Learned estimates of DFT results for materials that may not exist (not calculations)

Sr$_2$Bi$_3$Sb$_2$ (C2/m) by ML-r²SCAN+rVV10 → imaginary part of the interband dielectric function at 0.75 eV 34.6